# Estimates from a network trained on simulations for real and hypothetical materials (not first-principles results)

| compound | space group | system | theory | remark | result |
|---|---|---|---|---|---|
| rhombohedral CuAlO<sub>2</sub> | #166 | neutral copper vacancy defect, copper chemical potential at its upper limit | ML-r2SCAN | - | defect formation enthalpy ΔH<sub>f</sub> 1.16 eV |
| tetragonal Mg<sub>4</sub>Co<sub>5</sub> | #139 | - | ML-r2SCAN+rVV10, from the Fermi surface | - | average plasma frequency 4.75 eV |
| cubic Sc<sub>3</sub>InN(100) on a monoclinic LuNbO<sub>4</sub>(110) substrate | - | - | ML-r2SCAN+rVV10 with HSE06 band edges | this method failed a lab check | Schottky barrier height for electrons 0.63 eV |
| tetragonal VNi<sub>3</sub>(101) on a cubic InSb(110) substrate | - | - | ML-r2SCAN+rVV10 with HSE06 band edges | this method failed a lab check | Schottky barrier height for electrons -0.21 eV |
| cubic Ag | #213 | strontium dissolved at low concentration | ML-r2SCAN | - | dissolution energy from the elemental solute 0.01 eV |
| monoclinic C<sub>5</sub>H<sub>6</sub>O<sub>7</sub>U(110) surface | #4 | - | ML-r2SCAN | - | E<sub>surf</sub> 0.20 J/m² |
| C6H8CdClO3P | C2/c | - | ML-r2SCAN+rVV10 | - | bulk modulus B 20.5 GPa |
| junction between AlAs<sub>0.375</sub>P<sub>0.375</sub>Sb<sub>0.25</sub> and Ga<sub>0.5625</sub>Al<sub>0.4375</sub>As, coherently strained to (001)-oriented InP | - | - | ML-HSE06+SOC | this method failed a lab check | valence band lineup (first layer measured from the second layer) -0.12 eV |
| tetragonal Ga<sub>7</sub>CoSi<sub>14</sub>PdPt<sub>12</sub> | #127 | - | ML-r2SCAN | - | plasma frequency ω<sub>p</sub> 3.68 eV |
| cubic Y<sub>2</sub>W<sub>3</sub>O<sub>12</sub> | #198 | - | ML-HSE06 | - | estimated band-gap energy 6.33 eV |
| SrGeO3/Na0.5Ag0.5NbO3 on KNbO3(001) | - | - | an ML model of a dielectric-dependent hybrid+SOC | this method failed a lab check | conduction band lineup (second layer measured from the first layer) 0.86 eV |
| Bi2In4S9 | P21/m | S vacancy | ML-DD-RSH-CAM | further charges may be stable | (0/+) level relative to the valence band maximum 1.89 eV |